Estimates, from a fitted model

# ML-estimated Debye temperature Θ_D [kelvin]
As1 H1 Ni1 O4 | 459
Al5Pd2 | 445
IrCu | 340
Zn2SnP3As4 | 295
SmFeGa [P63/mmc] | 277
Fe3 Ga1 Sr1 Zr2 | 300
Ca0.99Te0.01AsP2 | 321
I4 La2 Ni5 | 167
Mn1.1Rh0.9 | 384
Ta0.95P0.05Te | 179
Ba0.42Ni4P9.87Sn2.13 | 413
Mo5P0.56B2.44 | 510
KLa2O3 | 335
In1 Nb1 P1 V1 Zr1 | 345
BaMn1.96Co0.04P2 | 339
Br1 Ce5 Cs3 | 90.6